Machine-learning estimates for known or invented materials (not simulated directly):

Task: estimate the ML-r2SCAN+rVV10 result for amorphous 68.4ZnO-20.4In₂O₃-11.2Ga₂O₃ (mol%) (remark: a learned potential made the glass).
Answer: gravimetric density 5.99 g/cm³

Task: estimate the ML-HSE06 result for Mn3Cr2Si3O12 [Ia-3d].
Answer: ion-clamped dielectric constant 3.61

Task: estimate the ML-r2SCAN+rVV10 with HSE06 band edges result for monolayer SnO supported on Hf (0001) (remark: this method failed a lab check).
Answer: Ec − EF at the interface 1.60 eV

Q: What does ML-PBEsol+SOC give for BiLa₃ [I4/mmm, #139]?
A: The ρ(300 K) is 63 μΩ-cm.

Q: What does ML-r2SCAN give for a film of HfNi₂Ga on InAs (110)?
A: The γ_int is 0.53 J/m^2.

Task: estimate the ML-r2SCAN result for Al₆Ba₄O₁₂Se [I4̄3m, #217] (remark: without LO-TO splitting).
Answer: highest-frequency Γ mode without LO–TO splitting 933 cm-1

Q: What does an ML model of a dielectric-dependent hybrid+SOC give for a La₀.₅Y₀.₅Al₀.₂₅Sc₀.₇₅O₃/BaHf₀.₅Sn₀.₅O₃ heterostructure on La₀.₅Bi₀.₅ScO₃(001) (remark: this method failed a lab check)?
A: The conduction band step from the first layer to the second layer is 0.00 eV.

Q: What does ML-r2SCAN give for Mo₄Ag₆Ta₃O₁₇ [Pnma, #62]?
A: The estimated energy gap is 0.00 eV.